Machine-learning estimates, not calculations

estimated r2SCAN+rVV10 gives the Mo(110)/RbSmSe₂(101̄1) interface (remark: this method failed a lab check: work of separation) an ideal work of separation of 1.2 J/m^2. estimated r2SCAN+rVV10 gives the AgAlTe₂(101)/CaIr₂P₂(101̄0) interface an ideal work of separation of 1.14 J/m^2. estimated r2SCAN+rVV10 predicts that the YNi₂(111)/PbF₂(111) interface (remark: this method failed a lab check: work of separation) has an ideal work of separation of 1.91 J/m^2. estimated r2SCAN+rVV10 predicts that the Nb₅Se₄(100)/AlF₃(101̄4) interface (remark: this method failed a lab check: work of separation) has an ideal work of separation of 0.88 J/m^2. estimated r2SCAN+rVV10 predicts that the Ni₂Ge(100)/Rh(111) interface has an ideal work of separation of 3.61 J/m^2. estimated r2SCAN+rVV10 gives the Y₂C(0001)/FeAl₃Si₂(001) interface an ideal work of separation of 2.68 J/m^2. estimated r2SCAN+rVV10 gives C2/m TaSb2(10-1) on Pm-3m NdZn(100) an ideal work of separation of 2.26 J/m^2. estimated r2SCAN+rVV10 predicts that the NbRu(101)/Ti₃Al(0001) interface has an ideal work of separation of 4.56 J/m^2. estimated r2SCAN+rVV10 gives the Rh(111)/Sc₂O₂S(0001) interface (remark: this method failed a lab check: work of separation) an ideal work of separation of 1.33 J/m^2. estimated r2SCAN+rVV10 gives Cmcm YSi(010) on I4/mmm ZrH2(101) an ideal work of separation of 1.54 J/m^2. estimated r2SCAN+rVV10 gives the KSnAs(101̄0)/SrS(100) interface an ideal work of separation of 0.51 J/m^2. estimated r2SCAN+rVV10 predicts that the LiI(110)/K₂Te(110) interface has an ideal work of separation of 0.47 J/m^2. estimated r2SCAN+rVV10 gives the LuPO₄(110)/BaCu₂S₂(001) interface an ideal work of separation of 0.55 J/m^2. estimated r2SCAN+rVV10 gives Ca(001)/Ta-terminated Ta₂N(101̄1) (ε-Fe2N type) (remark: this method has passed no lab check, and failed one on pairs that react) an ideal work of separation of 2.51 J/m^2. estimated r2SCAN+rVV10 predicts that the Ag(110)/Y₅Ge₃(0001) interface has an ideal work of separation of 2.38 J/m^2. estimated r2SCAN+rVV10 predicts that the BaAg₂(112)/CaCN₂(011̄2) interface (remark: this method failed a lab check: work of separation) has an ideal work of separation of 0.68 J/m^2. estimated r2SCAN+rVV10 predicts that the HoHg(111)/CoSn₂(110) interface has an ideal work of separation of 2.81 J/m^2. estimated r2SCAN+rVV10 predicts that the CuSbS₂(001)/BeSe(111)A interface has an ideal work of separation of 0.63 J/m^2. estimated r2SCAN+rVV10 gives the hexagonal Co(101̄1)/Te₂SO₇(010) interface (remark: this method failed a lab check: work of separation) an ideal work of separation of 0.5 J/m^2. estimated r2SCAN+rVV10 predicts that the GdSb(100)/CoSi(111) interface has an ideal work of separation of 2.21 J/m^2. estimated r2SCAN+rVV10 gives the BaMoO₃(100)/Rb₂Se₃(010) interface (remark: this method failed a lab check: work of separation) an ideal work of separation of 0.95 J/m^2. estimated r2SCAN+rVV10 gives Sb(0001)/HfN(110) (rock salt type) (remark: this method has passed no lab check, and failed one on pairs that react) an ideal work of separation of 1.55 J/m^2. estimated r2SCAN+rVV10 gives P63mc InN(0001)A on R-3m Bi2Se3(0001) an ideal work of separation of 0.96 J/m^2. estimated r2SCAN+rVV10 gives the TaSi₂(0001)/KInTe₂(100) interface (remark: this method failed a lab check: work of separation) an ideal work of separation of 1.2 J/m^2.